{"compound": "ML TiS₃/Pt₃Sn (111)", "method": "ML-r2SCAN+rVV10", "ideal work of separation (unrelaxed) [J/m2]": 1.13}
{"compound": "monolayer α-In2Se3 (octahedral In down) on Pd(111)", "method": "ML-r2SCAN+rVV10", "ideal work of separation (unrelaxed) [J/m2]": 1.64}
{"compound": "monolayer HfSe2 on Pt(111)", "method": "ML-r2SCAN+rVV10", "ideal work of separation (unrelaxed) [J/m2]": 1.07}
{"compound": "ML GaSe/1T-TaS₂", "method": "ML-r2SCAN+rVV10", "ideal work of separation (unrelaxed) [J/m2]": 0.27}
{"compound": "ML ZrS₂/Ag (100)", "method": "ML-r2SCAN+rVV10", "ideal work of separation (unrelaxed) [J/m2]": 0.88}
{"compound": "monolayer PbI2 on NbN(100)", "method": "ML-r2SCAN+rVV10", "ideal work of separation (unrelaxed) [J/m2]": 1.02}
{"compound": "monolayer WSe2 on Zn(10-10)", "method": "ML-r2SCAN+rVV10", "ideal work of separation (unrelaxed) [J/m2]": 0.40}
{"compound": "ML h-BN/TiC (100)", "method": "ML-r2SCAN+rVV10", "ideal work of separation (unrelaxed) [J/m2]": 0.40}
{"compound": "monolayer BiOI on Ca2N", "method": "ML-r2SCAN+rVV10", "ideal work of separation (unrelaxed) [J/m2]": 1.36}
{"compound": "monolayer ZrSe2 on V(110)", "method": "ML-r2SCAN+rVV10", "ideal work of separation (unrelaxed) [J/m2]": 2.50}
{"compound": "monolayer HfSe2 on PdTe2", "method": "ML-r2SCAN+rVV10", "ideal work of separation (unrelaxed) [J/m2]": 0.26}
{"compound": "ML BiOBr/Ni (111)", "method": "ML-r2SCAN+rVV10", "ideal work of separation (unrelaxed) [J/m2]": 0.53}
{"compound": "ML PtSe₂/Al (110)", "method": "ML-r2SCAN+rVV10", "ideal work of separation (unrelaxed) [J/m2]": 0.85}
{"compound": "ML BiOBr/PtTe₂", "method": "ML-r2SCAN+rVV10", "ideal work of separation (unrelaxed) [J/m2]": 0.22}
{"compound": "monolayer SnSe on PtTe", "method": "ML-r2SCAN+rVV10", "ideal work of separation (unrelaxed) [J/m2]": 0.42}
{"compound": "ML antimonene/PdBi₂", "method": "ML-r2SCAN+rVV10", "ideal work of separation (unrelaxed) [J/m2]": 0.35}
{"compound": "monolayer InSe on Rh(110)", "method": "ML-r2SCAN+rVV10", "ideal work of separation (unrelaxed) [J/m2]": 1.97}
{"compound": "monolayer PdSe2 on Sb(0001)", "method": "ML-r2SCAN+rVV10", "ideal work of separation (unrelaxed) [J/m2]": 0.32}
{"compound": "monolayer MoSSe (S side down) on Ir(111)", "method": "ML-r2SCAN+rVV10", "ideal work of separation (unrelaxed) [J/m2]": 1.41}
{"compound": "ML MoTe₂/VSe₂", "method": "ML-r2SCAN+rVV10", "ideal work of separation (unrelaxed) [J/m2]": 0.34}
{"compound": "ML WSSe (Se side down)/Mg (101̄0)", "method": "ML-r2SCAN+rVV10", "ideal work of separation (unrelaxed) [J/m2]": 0.43}
{"compound": "ML HfSe₂/Ir (111)", "method": "ML-r2SCAN+rVV10", "ideal work of separation (unrelaxed) [J/m2]": 1.15}
{"compound": "ML GeSe/Cd (101̄0)", "method": "ML-r2SCAN+rVV10", "ideal work of separation (unrelaxed) [J/m2]": 0.55}
{"compound": "monolayer MoTe2 on Ta2Se", "method": "ML-r2SCAN+rVV10", "ideal work of separation (unrelaxed) [J/m2]": 0.34}